Estimates, from a fitted model

Columns: ML-estimated band gap [electronvolts]; ML-estimated formation enthalpy [eV/atom]
Sr2Fe0.48Ni0.52TeO6 = 3.0 -2.28
P2MgH4O8 = 7.8 -2.08
K2Au2Cl6 = 1.7 -1.11
K3Cr2GePO11 = 2.1 -2.20
KI0.07Br0.93 = 6.8 -2.01
SrAl2La2O7 = 5.1 -3.62
Cs2Se0.7Te0.3 = 3.1 -1.29
Na0.14Tl0.86AsSe2 = 1.5 -0.29
GeMnS3 = 2.3 -0.71
ordered BaSe0.5S0.5 = 3.5 -2.37
cubic KHfAg3S4 [P-43m, No. 215] = 2.2 -0.89
Be0.9352Sb0.0682Se0.7973S0.1993 [P63mc] = 3.0 -0.91
CuAl0.08Ga0.92Te2 = 1.3 -0.37
Rb2SrTa2S7 = 1.6 -1.49
Cs3SbSe11V2 = 1.2 -0.76
C0.85N0.15 = 2.7 0.16
Ho3O7W = 2.1 -3.39
MnBi0.08Sb1.92Te4 = 0.17 -0.24
CeMg2.95Cd0.05P3 = 1.0 -1.05
LiInS1.6O0.4 [Pna21] = 3.4 -1.25
K2Sm2As2S9 = 2.4 -1.21
K2Ga6Ge3O14 = 4.4 -2.11
In0.995S0.995As0.003B0.007 = 1.9 -0.69
Bi4NaNb3O12 = 3.0 -2.09
Hf2Fe2Cd2NCl13 = 2.9 -1.52
Ag2ZnGeS4 = 2.5 -0.49
RbCu2TaP4 = 1.2 -0.46
orthorhombic TiBr0.95Cl0.05O [Pmmn, No. 59] = 2.0 -2.48
Ba4Sb3Se2S6Cl = 1.8 -1.46
Bi1.88Ag0.12Te3 = 0.20 -0.17
RbAg3S2O6 = 3.4 -1.12
Sb0.97Bi0.03Br3F6 = 2.4 -1.48